Compound  Space group  System  Method  Remark  Result
Rb3Dy4TlS8  R-3m  -  ML-r2SCAN shifted to the HSE06 gap  -  E_onset (direct absorption, α = 1/μm) 3.29 eV
InCuZr  P63/mmc  -  ML-r2SCAN  -  transverse sound velocity 2.77 km/s
MoMgO4  Cmcm  temperature: 300 K  ML-r2SCAN  -  anharmonic phonon linewidth as a percentage of phonon frequency (weighted by heat capacity) 1.73
PdCaAs  P-6m2  -  ML-r2SCAN  -  resistivity–mean free path product along the best axis 12.2 ×10⁻¹⁶ Ω m²
Nb3HfO6  R-3  -  ML-r2SCAN  -  zero-point energy (ZPE) 67.2 meV per atom
MgZnS2  I-42d  -  ML-r2SCAN  -  pressure coefficient of the band gap dE_g/dP 71 meV/GPa
Ba2CoV3As4  P-4m2  -  ML-r2SCAN  -  T_Debye 284 K
ordered Ba0.5Ca0.5Ni2Si  P-6m2  -  ML-r2SCAN  -  DOS at EF 0.555 per eV per atom
C5H8Cl2O3  P21  -  ML-HSE06  -  bandgap calculated with spin–orbit coupling (SOC) 6.49 eV
Pd3PtZr4  P4/mmm  -  ML-r2SCAN  -  ⟨ε2^inter⟩ (800–2500 nm) 38.3
Mn3TiP4O16  Pm  -  ML-r2SCAN+U  -  T_Debye 489 K
Ga2Ru3Ba  P6/mmm  -  ML-r2SCAN  -  resistivity–mean free path product along the worst axis 22.3 ×10⁻¹⁶ Ω m²
AsSn4Po2Se  P-31m  -  ML-r2SCAN+rVV10  probably metallic, and in good metals electrons carry most of the heat  glass limit of κ_lat 0.391 W m⁻¹ K⁻¹
PtRu2Ni  Pmma  -  ML-r2SCAN  -  reflectance at the local minimum of the reflection spectrum 71.8 %
AlZn4Ni3Ca2  P-4m2  -  ML-r2SCAN  -  optical reflectivity R at 650 nm 67.0 %
Ta2Ba2O7  Fd-3m  -  ML-r2SCAN  -  zero-point energy (ZPE) 57.0 meV per atom